Machine-learned estimates follow: all values approximate what the named method would give, and none is a calculation or measurement. Some random noise has been added.

For the molybdenum interstitial at the Mo₃Ge/Si(001) interface (remark: an idealized interface), the segregation energy per atom (most stable interface position minus a position inside the semiconductor) at the surrogate r²SCAN level of theory is -3.32 eV.
According to surrogate r²SCAN, the dopant segregation energy (best interface site relative to the semiconductor interior, negative if the interface is preferred) for the phosphorus-on-Si substitution at an interface site in the RhGe (MnP type)/Si(001) stack (remark: an idealized interface) equals -0.83 eV.
Q: What is the surrogate r²SCAN segregation energy (minimum dopant energy over interface sites minus its energy within the semiconductor) for V₃B₂ (relaxed from COD 1510850) on Si(111) with a substitutional antimony atom at the interface (remark: an idealized interface)? A: -1.3 eV.
The bulk-to-interface segregation energy that surrogate r²SCAN assigns to boron at an interstitial site at the interface that SiGe(001) forms with Zn (remark: an idealized interface) is -3.4 eV.
Density functional theory with surrogate r²SCAN puts the segregation energy for substitutional tellurium on the Ge site at the buried interface of Sc (hcp)-covered Ge(111) (remark: an idealized interface) at about -4.17 eV.
Within surrogate r²SCAN, the segregation energy (best interface site versus semiconductor bulk, negative values favour pile-up) for substitutional aluminum at the PtGa₂ (fluorite type)/Ge(111) interface (remark: an idealized interface) comes to -0.56 eV.
